Calculated results with some random noise added

Formula & Symmetry & System & Theory & Result \\
\hline
diamond cubic silicon & Fd-3m, cubic & v_Si-Se_Si associate & approximate HSE06 hybrid DFT & binding energy E_b (neutral pair from neutral constituents, isolated defects minus complex) 2.55 eV \\
3C-silicon carbide & F-43m, cubic & migration of the Ge interstitial, charge state 0 & approximate r2SCAN meta-GGA & three-dimensional migration energy 1.81 eV \\